# Values estimated by a neural network

Crystal & Space group & Case & Theory & Ionization energy [eV] \\
\hline
SrZn2P2 & I4/mmm & (103) surface & ML-r2SCAN+rVV10 & 3.81 \\
Sn$_{2}$PoO$_{6}$ & P$\bar{1}$, No. 2 & (110) face & ML-r2SCAN & 6.89 \\
ZnSe2 & Pa-3 & (100) surface & ML-r2SCAN & 5.15 \\
TlReO$_{4}$ & P2$_{1}$/c, No. 14 & (001) face & ML-r2SCAN & 7.35 \\
Hg3MnS4 & P3m1 & (0001) surface & ML-r2SCAN+rVV10 & 5.66 \\
Ca2PuGeF10 & I-4m2 & (103) surface & ML-r2SCAN & 6.45 \\
Ba$_{2}$CrTaO$_{6}$ & Fm$\bar{3}$m, No. 225 & (111) face & ML-r2SCAN+U & 3.68 \\
Mg$_{4}$FeS$_{5}$ & R$\bar{3}$m, No. 166 & (10$\bar{1}$4) face & ML-r2SCAN & 4.20 \\
ScInN2 & Pmc21 & (010) surface & ML-r2SCAN & 5.23 \\
La2GeB2O8 & Pbcn & (110) surface & ML-r2SCAN & 6.25 \\
Zr$_{2}$TiO$_{6}$ & Pbcn, No. 60 & (110) face & ML-r2SCAN+rVV10 & 6.87 \\
SrYInO4 & Pca21 & (100) surface & ML-r2SCAN & 4.58 \\